About these data: all values are estimated by a machine-learned model of the named method and are neither calculated nor measured. Some random noise has been added.

We consider the F-Bi pair (F(i)–Bi(Si)) in sinoite (Si2N2O), for which the ML-HSE06 binding energy (energy cost of separating the pair) for neutral pair from neutral constituents is about 4.2 eV.
What does ML-HSE06 give for the E_bind (energy released on pairing) for neutral pair from neutral constituents of vanadium on Si's site next to interstitial Pt in beta-Si3N4 (P63/m)? 2.4 eV.
Entry for Si_O-Cu_i in α-OSn (#129): ML-HSE06 pair binding energy (isolated defects minus complex) for neutral pair from neutral constituents = about 0.6 eV.
For the Mg-Ta pair (Mg_B–Ta_i) in cubic boron monoarsenide, ML-HSE06 gives the binding energy (positive if they attract) (between neutral defects) as 2.0 eV.
ML-HSE06 predicts the binding energy (isolated defects minus complex) for neutral defects for Br on N's site next to S on N's site in beta-Si3N4 (P63/m) to be about 0.57 eV.
Entry for the Ru–S complex (Ru<sub>Ti</sub>–S<sub>i</sub>) in rutile TiO<sub>2</sub> (P4<sub>2</sub>/mnm): ML-HSE06 association energy (neutral pair from neutral constituents, isolated defects minus complex) = 1.3 eV.
The binding energy (neutral pair from neutral constituents, positive = bound) for the Li-Sb pair (Li_Si–Sb_C) in 4H-SiC, according to ML-HSE06, is 5.7 eV.
For a vacancy–Zn defect pair (V(Al)–Zn(i)) in rhombohedral perovskite LAO, the association energy (neutral defects, positive = bound) at the ML-HSE06 level of theory is about 10.2 eV.
According to ML-HSE06, the binding energy (positive if they attract) (between neutral defects) for Si on As's site next to interstitial Pd in CuAu-I ordered InGaAs2 (P-4m2, an ordered alloy) equals 0.9 eV.
